Output of a DFT surrogate for materials that may not exist.

Q: What does ML-r²SCAN give for the (-111) surface of BaMoO4 [P-1]?
A: The ionisation energy is 6.95 eV.

Q: What does ML-r2SCAN+D3 give for amorphous Ge14As13Se73 (remark: a learned potential made the glass)?
A: The ΔE_form is -0.07 eV atom⁻¹.

Task: estimate the ML-r2SCAN+rVV10 with HSE06 band edges result for Fm-3m Co2FeGa(100) on R-3 CaSnO3(01-12) (remark: this method failed a lab check).
Answer: n-type Schottky barrier height 1.11 eV

Q: What does ML-r²SCAN give for amorphous InZnGaSnOx (In:Zn:Ga:Sn = 60:18:14:8) (remark: a learned potential made the glass)?
A: The static dielectric constant is 15.2.